Estimates from a network trained on simulations for possibly hypothetical materials.

According to ML-HSE06 + spin-orbit coupling, the Al₀.₃₇₅Ga₀.₆₂₅As₀.₉₃₇₅P₀.₀₆₂₅/Al₀.₈₁₂₅Ga₀.₁₈₇₅As₀.₈₇₅P₀.₁₂₅ heterojunction on a (001) InP substrate (remark: this method failed a lab check) has a valence band step from Al₀.₈₁₂₅Ga₀.₁₈₇₅As₀.₈₇₅P₀.₁₂₅ to Al₀.₃₇₅Ga₀.₆₂₅As₀.₉₃₇₅P₀.₀₆₂₅ of 0.27 eV.

At the ML-HSE06 + spin-orbit coupling level, Zn0.5Cd0.5S/Ge0.96875Sn0.03125 on GaAs(001) (remark: this method failed a lab check) shows a valence band step from Ge₀.₉₆₈₇₅Sn₀.₀₃₁₂₅ to Zn₀.₅Cd₀.₅S of -2.07 eV.

At the ML-HSE06 + spin-orbit coupling level, the In₀.₃₁₂₅Ga₀.₆₈₇₅As₀.₁₈₇₅Sb₀.₈₁₂₅/Si₀.₅Ge₀.₄₃₇₅Sn₀.₀₆₂₅ heterojunction on a (001) InAs substrate (remark: this method failed a lab check) shows a valence band step from Si₀.₅Ge₀.₄₃₇₅Sn₀.₀₆₂₅ to In₀.₃₁₂₅Ga₀.₆₈₇₅As₀.₁₈₇₅Sb₀.₈₁₂₅ of 0.03 eV.

According to ML-HSE06 + spin-orbit coupling, In0.375Ga0.625As/MgS on GaAs(110) (remark: this method failed a lab check) has a valence band step from MgS to In₀.₃₇₅Ga₀.₆₂₅As of 2.54 eV.